Surrogate-model predictions

ML-predicted r2SCAN gives interstitially diffusing Sn in the +4 charge state in 4H-SiC a hopping barrier for long-range diffusion of 3.55 eV.
ML-predicted HSE06 predicts that a nearest-neighbor pair of a Mn interstitial and a Ta atom occupying a Hf site in monoclinic HfO2 (P21/c) has a defect-pair binding energy for Ta_Hf(+1) + Mn_i(+2) → Ta_Hf–Mn_i(+3) of -0.34 eV.
estimated HSE06 gives substitutional B on the Si site in the first coordination shell of a single C atom replacing O in hafnon (HfSiO4) a binding energy with the Fermi level at the conduction band's bottom of -1.17 eV.
surrogate HSE06 gives a vacancy on the Zr sublattice immediately neighbouring a vacancy left by a missing Zr atom in HfZrO4 (Pc) (an ordered alloy) a binding energy (positive if they attract) (v_Zr(-1) + v_Zr(0) → v_Zr–v_Zr(-1)) of 1.46 eV.
surrogate HSE06 predicts that Br on the N site next to an extra, interstitial Co atom in wurtzite GaN has a binding energy (positive if they attract) (Br_N(+2) + Co_i(+1) → Br_N–Co_i(+3)) of -0.98 eV.
ML-estimated HSE06 predicts that the 1NN complex of one Fe atom in place of a host Si atom with the Ti_Si substitutional defect in β-Si3N4 (remark: shallow levels aren't counted) has a transition level above valence band (-1/-2) of 3.78 eV.
estimated HSE06 predicts that a complex of P occupying one Si site and the K interstitial at nearest-neighbour separation in α-quartz SiO2 (remark: shallow levels aren't counted) has a transition level below conduction band (0/-2) of 0.37 eV.
ML-estimated HSE06 gives Be on Ga's site next to Nb on Ga's site in β-Ga2O3 (C2/m) (remark: shallow levels aren't counted) a charge transition level (0/-1) below the conduction band minimum of 0.13 eV.
surrogate HSE06 gives the nearest-neighbour configuration of substitutional Be on the Y site and the As-on-Y substitution in bixbyite Y2O3 (remark: shallow levels aren't counted) a +1/-1 level relative to the VBM of 2.98 eV.
ML-predicted HSE06 gives interstitial Ni next to interstitial O in c-In2O3 (remark: shallow levels aren't counted) a transition level above valence band (+2/0) of 1.61 eV.
surrogate HSE06 predicts that a single N atom replacing O next to the W_Ti substitutional defect in anatase TiO2 has a binding energy in the neutral charge state of 2.25 eV.
ML-estimated HSE06 predicts that Fe substituting for Al directly beside the C_N substitutional defect in wurtzite AlN (P63mc) has a binding energy of the pair in charge state +4 of 1.75 eV.
surrogate HSE06 predicts that an Ag atom occupying a C site paired with a Mg_C substitution in diamond (remark: shallow levels aren't counted) has a transition level for -2/-3 relative to the VBM of 5.07 eV.
estimated HSE06 gives the Si_Sr-W_Sr pair in tetragonal SrTiO3 (I4/mcm) (remark: shallow levels aren't counted) a 0/-1 ionization level above the VBM of 3.38 eV.
ML-r2SCAN predicts that the Au interstitial in the -1 charge state in InP (F-43m) (zinc-blende) has a migration energy of 0.77 eV.
ML-estimated r2SCAN gives the +3 state of substitutional I on the O sublattice diffusing with a O vacancy in θ-Al2O3 a migration barrier of 2.74 eV.
ML-predicted HSE06 predicts that C on the Zr site next to an extra, interstitial Cu atom in monoclinic ZrO2 has a fixed-charge binding energy (q = +4) of 1.06 eV.
surrogate HSE06 gives the nearest-neighbour pair of a single Li atom replacing Ga and substitutional Sr on the In site in crystalline InGaZnO4, with Ga and Zn ordered in rows a binding energy (positive if they attract) (Li_Ga(-1) + Sr_In(-1) → Li_Ga–Sr_In(-2)) of -0.08 eV.